Machine-learning estimates, not calculations

Crystal; Symmetry; System; Method; Remark; Transition level ε(+1/−1) measured down from the CBM [eV]
o-hafnium oxide; Pca2₁; substitutional Ca on the Hf site complexed with substitutional F on the O site; ML-predicted HSE06; shallow levels aren't counted; 5.09